Surrogate-model predictions

| crystal | functional | remark | interface separation energy [J m⁻²] |
|---|---|---|---|
| marcasite-type OsSb2 (101) with a cubic Ir (110) overlayer | ML-predicted r2SCAN+rVV10 | this method failed a lab check: work of separation | 3.41 |
| chalcopyrite CaGeN2 (101) with a hexagonal Ti2GaC (0001) overlayer | ML-predicted r2SCAN+rVV10 | this method failed a lab check: work of separation | 2.93 |